Surrogate-model predictions for known or invented materials (not calculations):

Q: What does ML-DFT-r2SCAN give for Sr14Al8Ga21Pd14Au3 (space group P6_3/mmc, No. 194)?
A: The reflectance at a wavelength of 550 nm is 57 %.

Task: estimate the ML-DFT-r2SCAN result for ScNi9Au2 (space group R3m).
Answer: reflectance at a wavelength of 550 nm 62 %